Surrogate-model predictions

| Crystal | System | Functional | Binding energy of the -6 complex [eV] |
|---|---|---|---|
| monoclinic HfO2 | Li at a site normally held by Hf immediately neighbouring the Na_Hf substitutional defect | surrogate HSE06 | -1.53 |